| crystal | space group | system | method | remark | result |
|---|---|---|---|---|---|
| KCuBr2 | R-3m | - | ML-r2SCAN+rVV10 | - | hole mass 7.3 m_e |
| stack of two MgAl2Se4 monolayers | - | - | ML-r2SCAN+rVV10 | this method failed a lab check | ideal work of separation 0.234 J m-2 |
| cubic Pt(111)/orthorhombic Ca3VN3(010) Schottky contact | - | - | ML-r2SCAN+rVV10 with HSE06 band edges | this method failed a lab check | n-type barrier height 1.30 eV |
| Cu3Mo/Al2O3 | - | - | ML-r2SCAN meta-GGA | a learned potential made the glass; this method failed a lab check | effective work function 4.04 eV |
| AlP(001)–Ta5Si3 interface | - | - | ML-r2SCAN with HSE06 band edges | this method failed a lab check | n-type barrier height 0.63 eV |
| hexagonal WSe2(0001)/orthorhombic Sb2Se3(101) | - | - | ML-r2SCAN+rVV10 with HSE06 band edges | - | valence-band edge of WSe2 above that of Sb2Se3 0.63 eV |
| Al0.5Ti0.5O1.5N0.17/4H-SiC | - | - | ML-r2SCAN with hybrid band edges | a learned potential made the glass; this method failed a lab check | electron barrier height -0.22 eV |
| tetragonal YCuAg8SeF13 | P4/mmm, no. 123 | - | ML-r2SCAN meta-GGA | - | bulk elastic modulus 73 GPa |
| monoclinic AuInHfO5 | C2/m, no. 12 | (40-3) surface plane | ML-r2SCAN+U+rVV10 | - | ionization potential 6.81 eV |
| CuAgF6 | Cm | - | ML-HSE06 hybrid DFT | - | predicted bandgap energy 2.00 eV |
| monoclinic SnSb4Se7 | P21/m, no. 11 | - | ML-r2SCAN+rVV10 | - | modulus of elasticity in shear 14.9 GPa |
| orthorhombic BiMnGaO5 | Pbam, no. 55 | temp. 300 K | ML-r2SCAN+U | - | lattice contribution to thermal conductivity in the isotopically pure limit 3.8 W m⁻¹ K⁻¹ |